Learned estimates of DFT results for possibly hypothetical materials:

When LaCa4S5 (space group I4/mmm, #139) is calculated with ML-r2SCAN, the plasmonic quality −ε1/ε2 at 633 nm is 0.00.

When Pd4Sc3Si4 (space group Immm, #71) is calculated with ML-r2SCAN, the plasmonic quality −ε1/ε2 at 633 nm is 0.00.

We ran ML-r2SCAN on Ca3MgFe2 (space group P4/mmm) and found that its plasmonic quality −ε1/ε2 at 633 nm is 0.61.

We ran ML-r2SCAN on GaNi4Ca4 (space group C2/m, #12) and found that its plasmonic quality −ε1/ε2 at 633 nm is 0.28.

When PdCaNa8 (space group Cmcm, #63) is calculated with ML-r2SCAN, the plasmonic quality −ε1/ε2 at 633 nm is 4.60.

We ran ML-r2SCAN on Ga6IrY2 (space group P-3m1, #164) and found that its plasmonic quality −ε1/ε2 at 633 nm is 0.12.

When Ca2Ir5Ga4 (space group P31m) is calculated with ML-r2SCAN, the plasmonic quality −ε1/ε2 at 633 nm is 0.34.

When PdCu2Sn4 (space group R-3m) is calculated with ML-r2SCAN, the plasmonic quality −ε1/ε2 at 633 nm is 0.64.

We ran ML-r2SCAN on AuMn4Ti (space group F-43m, #216) and found that its plasmonic quality −ε1/ε2 at 633 nm is 0.12.

We ran ML-r2SCAN on Sc3VNiPd3Au (space group P4/mmm) and found that its plasmonic quality −ε1/ε2 at 633 nm is 0.14.

We ran ML-r2SCAN on HfAsSe (space group Immm, #71) and found that its plasmonic quality −ε1/ε2 at 633 nm is 0.00.

We ran ML-r2SCAN on Ti6SiCu2 (space group P-62m, #189) and found that its plasmonic quality −ε1/ε2 at 633 nm is 0.16.